Output of a DFT surrogate for possibly hypothetical materials (not first-principles results):

formula; space group; system; method; remark; result
monoclinic Bi2Ge2O7; C2/m, no. 12; Ga substitutional on Ge (Ga_{Ge}); ML-DD-RSH-CAM; further charges may be stable; ε(+1/0) − Ev 0.5 eV
amorphous Sr47As30Al23 oxide; -; -; an ML model of a learned potential; -; density 4.0 g/cm^3
AuIn2 on AlGaN2(000-1); -; -; ML-r2SCAN with HSE06 band edges; this method failed a lab check; n-type Schottky barrier 2.7 eV
monoclinic FeLa2Te4(100) slab; C2, no. 5; -; ML-r2SCAN+rVV10; -; surface formation energy 0.6 J m-2
monoclinic ZnSrLiRbF6; P21, no. 4; -; ML-DFT-r2SCAN; -; bulk modulus B 61 GPa
orthorhombic Ca5As4(001) slab; Cmce, no. 64; from the bulk band edges; ML-DFT-HSE06; -; E_vac − E_VBM 2.6 eV
monoclinic Mo10Ti3RbS26(010) slab; Pm, no. 6; -; ML-RPBE; -; OH adsorption energy (RPBE) 1.2 eV
tetragonal PbOsAl2(001) slab; P4/mmm, no. 123; -; ML-DFT-r2SCAN; -; vacuum work function 4.1 eV
rhombohedral Mo2Re3Fe10In5; R3, no. 146; (Re_In + In_Re) defect complex, charge: 0; ML-DFT-r2SCAN; -; ΔE for site exchange of a nearby atom pair 0.8 eV
monoclinic Ag2NbAsSe3O3; C2/c, no. 15; -; ML-DFT-r2SCAN; -; shear modulus 16 GPa
TaTe2/SiGe(001) metal-semiconductor junction; -; -; ML-r2SCAN with HSE06 band edges; this method failed a lab check; n-type Schottky barrier 0.7 eV
AlxGa1−xAs (x = 0.3125)/AlxGa1−xSb (x = 0.4375) heterostructure (substrate: GaSb(001)); -; -; ML-HSE06 + SOC; this method failed a lab check; valence-band edge of Al0.3125Ga0.6875As above that of Al0.4375Ga0.5625Sb -0.2 eV
monoclinic ThNaCsO3; P21/m, no. 11; -; ML-r2SCANh; -; high-frequency dielectric constant 3.1
hexagonal Zr(10-11) deposited on rhombohedral Ga2O3(01-12); -; -; ML-r2SCAN+rVV10; this method failed a lab check; interfacial work of separation 3.8 J m-2
HgxMg1−xTe (x = 0.6875)/HgxCd1−xTe (x = 0.125) heterostructure (substrate: Zn0.1875Cd0.8125Te(001)); -; -; ML-HSE06 + SOC; this method failed a lab check; conduction-band edge of Hg0.125Cd0.875Te above that of Hg0.6875Mg0.3125Te 0.4 eV
orthorhombic Y2Zn2BaLaKTe8; P222, no. 16; -; ML-DFT-HSE06; -; estimated VBM–CBM gap 1.4 eV
Sn12Fe3Te85 glass; -; -; ML-r2SCAN+rVV10; a learned potential made the glass; E-modulus 22 GPa
tetragonal GaRhPtTi; I-4m2, no. 119; -; ML-DFT-r2SCAN; -; plasma frequency 2.3 eV
trigonal Ir3Cr2Y5Sr15O30; P-31c, no. 163; -; ML-PBEsol+U; -; high-frequency dielectric constant 5.0
1L MoSi2N4 supported on Zn(10-10); -; -; ML-r2SCAN+rVV10 with HSE06 band edges; this method failed a lab check; n-type Schottky barrier 0.6 eV
BaSnxTi1−xO3 (x = 0.25)/Sr0.5Pb0.5Hf0.75Sn0.25O3 heterostructure (substrate: PrScO3(001)); -; -; an ML model of a dielectric-dependent hybrid + SOC; this method failed a lab check; valence-band edge of BaSn0.25Ti0.75O3 above that of Sr0.5Pb0.5Hf0.75Sn0.25O3 -0.7 eV
monoclinic FeSrBa; C2/m, no. 12; -; ML-r2SCAN+rVV10; -; estimated VBM–CBM gap 0.0 eV
cubic GeC; F-43m, no. 216; -; ML-DFT-r2SCAN; -; direction-averaged coefficient of linear thermal expansion (CLTE) at 300 K 3 10⁻⁶/K
triclinic Ca5SrNCl9; P-1, no. 2; -; ML-DFT-r2SCAN; -; mh* 15 m_e
LaScO3/CaxPb1−xSnO3 (x = 0.5) heterostructure (substrate: SrTiO3(001)); -; -; an ML model of a dielectric-dependent hybrid + SOC; this method failed a lab check; valence-band edge of LaScO3 above that of Ca0.5Pb0.5SnO3 -0.8 eV
bilayer CoOBr; -; -; ML-r2SCAN+rVV10; this method failed a lab check; work of adhesion 0.26 J m-2
Bi(0001) on BaF2(111) (fluorite structure); -; -; ML-r2SCAN+rVV10 with HSE06 band edges; -; n-type Schottky barrier 3.9 eV
rhombohedral Cr2PbTl2O8(10-11) slab; R-3m, no. 166; from the bulk band edges; ML-DFT-r2SCAN; -; E_vac − E_VBM 6.0 eV
monoclinic ZrSe2O6(10-2) slab; P21/c, no. 14; -; ML-r2SCAN+rVV10; -; E_vac − E_VBM 7.1 eV
hexagonal Zr(10-11)/tetragonal CaHCl(001) stack; -; -; ML-r2SCAN+rVV10 with HSE06 band edges; this method failed a lab check; n-type Schottky barrier 1.0 eV
monoclinic GeAs2Se5; P21/c, no. 14; -; ML-r2SCAN+rVV10; -; ΔHf -0.2 eV per atom
PtSn on Si(001); -; -; ML-r2SCAN with HSE06 band edges; this method failed a lab check; n-type Schottky barrier 0.7 eV